Predictions of a model fitted to DFT:

formula & space group & method & result \\
\hline
As4Te3Se3 & Cm & ML-r2SCAN and r2SCAN+rVV10 & ionic permittivity 98 \\
MnPtF$_{6}$ & P-4, tetragonal & ML-r2SCAN+U & vibrational free energy (600 K) -88 meV/atom \\